Estimates, from a fitted model

Columns: ML-estimated volume per atom [Å³]; ML-estimated thermal conductivity [W/(cm K)]
lithium molybdenum oxide (Li6MoO6) (R-3m) | 9.33, 0.032
C4SF (P-1) | 13.92, 0.039
Sr2HfSnO6 | 13.48, 0.040
IrO3 | 11.06, 0.29
chromium rhenium oxide (Cr0.37Re0.63O2) | 10.32, 0.11
cadmium chromium lanthanum sulfide (CdCrLaS4) | 21.5, 0.014
manganese gallium nitride (Mn2GaN) (P63/mmc) | 11.69, 0.09
Ba7F8Fe2Se6 | 23.1, 0.019
O9Si3SrZr | 13.52, 0.025
calcium lead nitride (Ca11Pb3N8) (P21/c) | 19.27, 0.076
CdGe2O7Ti | 12.55, 0.031
BBrH5O2PTi5 | 10.73, 0.039
rubidium sulfide (Rb5S3) | 35.2, 0.010
SrCuC2O6 | 11.93, 0.024
Zr6Pd7Si16 | 15.76, 0.14
As2Ge2V (R-3m) | 17.75, 0.063
Nd-V-In-Pt compound NdV5In2Pt | 17.55, 0.045
CNb3Si | 14.31, 0.21
Ga2Ge2Mg2O9 | 10.90, 0.048
Eu3NbS3O4 | 16.69, 0.020
barium manganese nitride (BaMnN2) (Cmce) | 16.09, 0.043
BrH4NaO2 | 13.11, 0.016
CaNdO6SbSr | 13.95, 0.022
Cs2GeO4Zn | 18.91, 0.016